Neural-network predictions for possibly hypothetical materials:

crystal & space group & method & result \\
\hline
triclinic Na2Pb2O3 & P1, No. 1 & ML-r²SCAN & high-frequency dielectric constant ε∞ (r2SCAN) 4.77 \\
monoclinic Ba3Ga3N5 & C2/c, No. 15 & ML-r²SCAN & electronic dielectric constant 6.16 \\
rhombohedral magnesium zirconium trioxide (MgZrO3) & R-3, No. 148 & ML-r²SCAN & electronic dielectric constant 3.86 \\
InHPO3·2H2O & P212121 & ML-HSE & electronic dielectric constant 2.64 \\
C7H10AgN3O3 & P-1 & ML-r²SCAN & electronic dielectric constant 2.91 \\
tetragonal magnesium silicon nitride (MgSiN2) & I-42d, No. 122 & ML-r²SCAN & electronic dielectric constant 4.15 \\
triclinic Mg2Al7Ge2N11 & P1, No. 1 & ML-HSE & electronic dielectric constant 4.26 \\
MgTa2InCoIr & I-42d & ML-r²SCAN & electronic dielectric constant 21.1 \\